Surrogate-model predictions

Crystal & Method & Interface separation energy [J m⁻²] \\
\hline
tetragonal MgF$_{2}$(100)/hexagonal GaS(0001) interface & surrogate r2SCAN+rVV10 & 0.24 \\
Pm-3m ZrIr3(100) on I-4 Zr3Te(100) & surrogate r2SCAN+rVV10 & 4.8 \\
orthorhombic LaRh(010)/orthorhombic V$_{2}$B$_{3}$(111) interface & surrogate r2SCAN+rVV10 & 2.47 \\
body-centered tetragonal In(001)/tetragonal Fe$_{2}$B(211) interface & surrogate r2SCAN+rVV10 & 2.16 \\